ML-r2SCAN predicts that monoclinic La$_{2}$PdSn$_{6}$ (space group No. 12) has a plasma frequency of 3.3 eV.

ML-r2SCAN predicts that tetragonal Cu$_{6}$NbVSe$_{8}$ (space group No. 115) (remark: without LO-TO splitting) has a top optical phonon of 358 cm⁻¹.

ML-r2SCANh gives SrWO4 (space group I41/a) an estimated band gap of 5.9 eV.

ML-r2SCAN predicts that amorphous Co82Hf7P11 (remark: a learned potential made the glass; the modulus is about 15% above a fully relaxed glass's) has a Young's modulus of 157 GPa.